Estimates from a network trained on simulations for known or invented materials (not simulated directly).

With ML-r2SCAN meta-GGA, we obtain for CuZn on top of 4H-SiC(000-1) an interface energy of 1.93 J/m^2.